# Properties predicted by machine learning (not simulated directly)

We ran ML-r²SCAN on BaMg3O4 (Pmn21) and found that its mean lattice thermal conductivity with one isotope of each element at 300 K by the Boltzmann equation in r2SCAN is 6.1 W/(m K).
We ran ML-r²SCAN on Ta2CH2 (P-3m1, #164) and found that its resistivity at 300 K is 14.1 μΩ cm.
We ran ML-HSE06 with spin–orbit coupling on the GaAs/ZnSTe (Te content 37.5%) interface on a (001) GaAs substrate (remark: this method failed a lab check) and found that its hole barrier from the first layer into the second is 0.45 eV.
We ran ML-r2SCAN+U+rVV10 on Co2Cr3O12 (P-1, #2) and found that its bulk modulus is 38.9 GPa.
When the β-Al0.75In0.25GaO3/β-Al1.5In0.25Ga0.25O3 interface on a (001) β-Al1.25Ga0.75O3 substrate is calculated with an ML model of a dielectric-dependent hybrid with spin–orbit coupling (remark: this method failed a lab check), the hole barrier from the first layer into the second is 0.27 eV.
We ran ML-r²SCAN on the (210) surface plane of ScWIr2 (Fm-3m, #225) and found that its work function is 3.97 eV.
When crystalline MoWC2 on amorphous ZrO2 is calculated with ML-r²SCAN (remark: a learned potential made the glass; this method failed a lab check), the effective work function is 4.21 eV.
We ran ML-r2SCAN on a learned potential's paths on C vacancy (V_C) diffusion in Y2Zr2C3 (Imm2, #44) (path: the easiest) and found that its migration barrier is 2.85 eV.
We ran ML-r2SCAN+rVV10 on Ca2SnAs2 (P4/mbm, #127) and found that its shear modulus is 27.3 GPa.
We ran ML-r2SCAN+D3 on amorphous Ge48Si6Ga46 (remark: a learned potential made the glass) and found that its formation energy is -0.31 eV/atom.
When BaHf3TiIn2Sn3O18 (P21/c) is calculated with ML-r2SCAN+U (remark: without LO-TO splitting), the highest zone-center phonon frequency is 785 cm⁻¹.
When Hf3Si (Pnma) is calculated with ML-r²SCAN, the estimated band gap is 0.00 eV.
When Tl2Ba2GeSe5 (I4/mcm, #140) is calculated with ML-HSE, the estimated band gap is 1.30 eV.
We ran ML-r2SCAN+rVV10 on Ca3Bi2Se6 (R-3m, #166) and found that its bulk modulus is 38.9 GPa.
We ran ML-r²SCAN on amorphous Mo67Al24Co9 (remark: a learned potential made the glass) and found that its formation energy is 0.12 eV/atom.
We ran ML-HSE on a P antisite on the Al site in ordered In0.25Al0.75P (P-43m, #215) (remark: further charges may be stable) and found that its transition level above valence band (0/-1) is 2.19 eV.
We ran ML-r²SCAN on the (100) surface plane of K4InAlSb2Te2 (C2, #5) and found that its surface energy is 0.22 J/m².
We ran ML-r2SCAN+rVV10 on Ba6BiSb2P (P21/c) and found that its formation energy is -1.20 eV per atom.
We ran ML-r²SCAN on a-S0.38Sb0.32Ge0.3 (remark: a learned potential made the glass) and found that its static dielectric constant is 23.2.
We ran ML-r²SCAN on the (131) surface plane of CaMnV2N5 (Cmcm, #63) and found that its surface energy is 1.08 J/m².
We ran ML-DD-r2SCANH with spin-orbit coupling on Zn2P2O7 (C2/c) and found that its estimated band gap is 8.20 eV.
We ran ML-r²SCAN on Sc3ZrB8 (Fm-3m, #225) and found that its formation energy is -0.89 eV per atom.
We ran ML-r²SCAN on the (201) surface plane of WCoB (C2/m, #12) and found that its surface energy is 3.46 J/m².
We ran ML-r²SCAN on the (10-10) surface of Mg4B2S6O25 (P-3) and found that its ionization potential is 8.44 eV.
When NaCa2YTe4 (P2/m) is calculated with ML-r2SCAN+rVV10, the mean electron effective mass is 0.42 electron masses.
When BaAgSF (Cmme, #67) is calculated with ML-HSE, the electronic permittivity is 4.48.
When a substitutional Al impurity at the Zr site in Rb2ZrSi3O9 (P63/m, #176) is calculated with ML-HSE (remark: further charges may be stable), the transition level above valence band (+1/0) is 0.61 eV.
When the (001) surface plane of AgIn2F12 (P-1, #2) is calculated with ML-r2SCAN+rVV10, the ionization potential is 9.67 eV.
When C28H26Mn2N4O10 (P-1, #2) is calculated with ML-r2SCAN+rVV10, the bulk modulus is 19.9 GPa.
We ran ML-r2SCAN+rVV10 with HSE06 band edges on the Mg2Sn (111)/Ge (100) heterojunction and found that its valence offset (film less substrate) is -0.07 eV.
When the In0.4375Ga0.5625P0.5625Sb0.4375/InP interface on a (110) GaP substrate is calculated with ML-HSE06 with spin–orbit coupling (remark: this method failed a lab check), the electron barrier from the first layer into the second is 0.03 eV.
When Th4Mg4Nb4Mo2O7 (Pm, #6) is calculated with ML-r²SCAN, the estimated band gap is 0.00 eV.